According to ML-HSE06, Sn2Te6OsPd2Pb6 (P-31m) has an estimated band gap of 0.00 eV. At the ML-HSE06 level, Sn4Ta6Sb2O21 (P4/m) shows an estimated band gap of 2.00 eV. At the ML-HSE06 level, U2LiCs3Se6 (C2/m) shows an estimated band gap of 2.23 eV. According to ML-HSE06, Sn3Sc8Y4As6Se3 (R3m) has an estimated band gap of 0.00 eV. According to ML-HSE06, GaYSr2O5 (Fmmm) has an estimated band gap of 4.65 eV. At the ML-HSE06 level, Al9Zn2CdS16 (P-31m) shows an estimated band gap of 0.00 eV. According to ML-GW (G0W0@HSE06), CoCuS2 (I-42d) has an estimated band gap of 1.02 eV. At the ML-HSE06 level, Zn7MgO8 (P3m1) shows an estimated band gap of 2.80 eV. According to ML-HSE06, Rb2CdNp3O12 (C2/c) has an estimated band gap of 2.85 eV. According to ML-HSEsol, Co3P4H3 (Cmc21) has an estimated band gap of 0.37 eV. According to ML-HSE06, Ni4AsPBr2 (I-4) has an estimated band gap of 0.03 eV. According to ML-HSE06, AlYS (P-4m2) has an estimated band gap of 0.00 eV.